# Estimates from a network trained on simulations

Crystal & Symmetry & Case & Method & Result \\
\hline
gadolinium stannate(1 1 0) slab & Fd-3m, cubic & - & an ML model of the study of adsorption in HSE06+D4 (starting from r2SCAN's structures) & E_ads of OH (HSE06+D4) -0.42 eV \\
Ti4PbC3 & P63/mmc & (10-10) surface & ML-RPBE & N adsorption energy (RPBE) -0.88 eV \\
Ti3SN2 & Immm & (010) surface & ML-RPBE & H adsorption energy (RPBE) 0.26 eV \\
CoRh2S4(1 0 0) slab & Fd-3m, cubic & - & ML-RPBE & H adsorption energy (RPBE) -0.15 eV \\
Fe13Zn3(0 1 0) slab & Amm2, orthorhombic & - & ML-r²SCAN & E_ads(Cl) from r2SCAN -1.87 eV \\
HfPt3(1 1 1) slab & Pm-3m, cubic & - & an ML model of the study of adsorption in HSE06 (starting from r2SCAN's structures) & energy of nitrogen adsorption with the Heyd–Scuseria–Ernzerhof (HSE06) functional 0.74 eV \\
ScAl4C3N(0 1 1) slab & P-1, triclinic & - & ML-r²SCAN & E_ads(O) from r2SCAN -0.97 eV \\
Ti2MnC3 & C2/m & (110) surface & an ML model of the study of adsorption in HSE06+D4 (starting from r2SCAN's structures) & energy of adsorption of oxygen from D4-corrected HSE06 -0.83 eV \\
Zr3AsSe(0 1 3) slab & Pnma, orthorhombic & - & ML-RPBE & O adsorption energy (RPBE) -2.92 eV \\
ordered Al0.25Ga0.75As(1 0 0) slab & P-43m, cubic & - & an ML model of the study of adsorption in HSE06+D4 (starting from r2SCAN's structures) & E_ads of CO (HSE06+D4) -0.29 eV \\
SnSiSe3(0 2 1) slab & Ibam, orthorhombic & - & an ML model of the study of adsorption in HSE06 (starting from r2SCAN's structures) & energy of hydrogen adsorption with the Heyd–Scuseria–Ernzerhof (HSE06) functional 0.98 eV \\
Se2Ca3(01-15) slab & R-3m, rhombohedral & - & ML-BEEF-vdW, on RPBE's structures & BEEF-vdW adsorption energy of CO -1.22 eV \\
MnFeAs2(1 0 1) slab & C2/m, monoclinic & - & ML-r²SCAN & E_ads(H) from r2SCAN -0.05 eV \\
Zr3Zn3C5(0001) slab & P6_3/mmc, hexagonal & - & ML-RPBE & C adsorption energy (RPBE) 3.66 eV \\
SmPtAs(0001) slab & P6_3/mmc, hexagonal & - & ML-RPBE & N adsorption energy (RPBE) -0.13 eV \\
ordered Ta0.5Nb0.5Mn(1 1 0) slab & P4/mmm, tetragonal & - & an ML model of the study of adsorption in HSE06 (starting from r2SCAN+rVV10's structures) & energy of sulfur adsorption with the Heyd–Scuseria–Ernzerhof (HSE06) functional -3.38 eV \\